Learned estimates of DFT results for possibly hypothetical materials:

| crystal | symmetry | theory | plasmonic quality −ε1/ε2 at 633 nm |
|---|---|---|---|
| Sn2Rb3O6 | P63/mcm, hexagonal | ML-r²SCAN+rVV10 | 0.0 |